Estimates for ideal, clean interfaces

hexagonal MoTe2(0001) on top of PtF4(010) was studied in ML-r2SCAN+rVV10, where its W_sep equals 0.57 J/m².
SiTe2(10-10) on top of LaMg3(110) was studied in ML-r2SCAN+rVV10, where its W_sep equals 1.75 J/m².
LaSb(100) on top of Cu(111) was studied in ML-r2SCAN+rVV10, where its W_sep equals 1.74 J/m².
Within ML-r2SCAN+rVV10, Cu3NbS4(100) on top of TmOI(001) is found to have a W_sep of 0.46 J/m².
Ti2GaC(0001) on top of TaON(100) was studied in ML-r2SCAN+rVV10 (remark: this method failed a lab check: work of separation), where its W_sep equals 3.95 J/m².
Within ML-r2SCAN+rVV10, CoGa3(111) on top of Ti2O3(0001) is found to have a W_sep of 2.19 J/m².
BaSnO3(110) on top of SiO2(100) (P4_12_12) was studied in ML-r2SCAN+rVV10, where its W_sep equals 2.85 J/m².
Within ML-r2SCAN+rVV10, I4/mmm La2O2Te(102) on R-3m RbLuS2(10-11) is found to have a W_sep of 0.6 J/m².
Within ML-r2SCAN+rVV10, Ta2AlC(0001) on top of AuBr(001) (remark: this method failed a lab check: work of separation) is found to have a W_sep of 1.84 J/m².
Within ML-r2SCAN+rVV10, YB4(100) on top of NdCd(110) is found to have a W_sep of 2.52 J/m².
Within ML-r2SCAN+rVV10, Mg(0001) on LiCl(001) (rock salt structure) (remark: this method failed a lab check: a work of adhesion's change between two substrates) is found to have a W_sep of 0.19 J/m².
Nb2Se3(10-1) on top of Ta2Se3(10-1) was studied in ML-r2SCAN+rVV10, where its W_sep equals 0.69 J/m².
Within ML-r2SCAN+rVV10, tetragonal ZrO2(001) on top of NaI(100) is found to have a W_sep of 0.29 J/m².
Within ML-r2SCAN+rVV10, P63/mmc Er(10-10) on Fd-3m MgCu2(100) is found to have a W_sep of 2.69 J/m².
Within ML-r2SCAN+rVV10, TaN(10-10) (P-6m2) on top of CuAlSe2(103) (remark: this method failed a lab check: work of separation) is found to have a W_sep of 0.57 J/m².
Within ML-r2SCAN+rVV10, ZrIr3(110) on top of AgIn5Se8(001) (remark: this method failed a lab check: work of separation) is found to have a W_sep of 2.53 J/m².
YNi2(111) on top of LiI(100) was studied in ML-r2SCAN+rVV10 (remark: this method failed a lab check: work of separation), where its W_sep equals 0.95 J/m².
Within ML-r2SCAN+rVV10, WSi2(001) on top of MnPt(001) is found to have a W_sep of 3.73 J/m².
IrGe(001) on top of VRh3(110) was studied in ML-r2SCAN+rVV10, where its W_sep equals 3.89 J/m².
TiTe2(0001) on top of Co2MnSi(111) was studied in ML-r2SCAN+rVV10, where its W_sep equals 2.38 J/m².
Pm-3m ScAl3(100) on Fm-3m NdS(100) was studied in ML-r2SCAN+rVV10, where its W_sep equals 1.75 J/m².
Within ML-r2SCAN+rVV10, C2/m As2Te3(001) on I-42d CuGaS2(110) is found to have a W_sep of 0.34 J/m².
Within ML-r2SCAN+rVV10, SmRh(110) on top of Ca2SnO4(101) (remark: this method failed a lab check: work of separation) is found to have a W_sep of 1.85 J/m².
Within ML-r2SCAN+rVV10, Ta2GaC(0001) on top of Cu3Sn(001) is found to have a W_sep of 3.67 J/m².